A fitted model's guesses (not first-principles results).

ML-r2SCAN+rVV10 predicts that Mn8Zn5In10Te18Se10 in C2/c has a bulk modulus of 38.1 GPa. ML-r2SCAN+U predicts that Ni3MnO4 in Cmmm has a bulk modulus of 196 GPa. ML-r2SCAN gives Zn7Cr9Fe13 in C222 a bulk modulus of 119 GPa. ML-r2SCAN predicts that MnPd$_2$Pt$_8$ in C2/m has a bulk modulus of 236 GPa. ML-r2SCAN+rVV10 gives ThTcGe$_2$ in Pnma a bulk modulus of 141 GPa. ML-r2SCAN predicts that Co$_5$Sc in P$\bar{6}$2m has a bulk modulus of 163 GPa. ML-r2SCAN predicts that La$_5$SiTe$_4$ in I4/m has a bulk modulus of 56 GPa. ML-r2SCAN gives YAlSi$_2$ in Cmcm a bulk modulus of 88 GPa. ML-r2SCAN predicts that Si$_2$GeSe$_6$ in P1 has a bulk modulus of 23.4 GPa. ML-r2SCAN+rVV10 gives Zn$_9$B$_{12}$As$_2$P$_6$ in C2 a bulk modulus of 126 GPa. ML-r2SCAN+rVV10 gives CaAu$_2$S$_2$ in C2/m a bulk modulus of 40.6 GPa. ML-r2SCAN gives Pd$_4$Hg$_3$Ta in P2/c a bulk modulus of 132 GPa. ML-r2SCAN gives Y$_2$Co$_2$Se$_5$ in P$\bar{4}$m2 a bulk modulus of 62 GPa. ML-r2SCAN+rVV10 gives Cd$_6$SnSe$_8$ in F$\bar{4}$3m a bulk modulus of 45.4 GPa. ML-r2SCAN+U predicts that MnW$_7$Si$_{16}$O$_{48}$ in C2 has a bulk modulus of 74 GPa. ML-r2SCAN gives Sr$_2$CaWO$_6$ in Pmmn a bulk modulus of 124 GPa.